compound & functional & remark & formation energy [eV/atom] \\
\hline
glassy ZnSiTeSe (atomic ratio Zn:Si:Te:Se = 27:7:25:41) & ML-r2SCAN+rVV10 & a learned potential made the glass & -0.35 \\
amorphous Al54Hf37La9 oxynitride with 6% N & ML-r2SCAN+rVV10 & a learned potential made the glass & -3.34 \\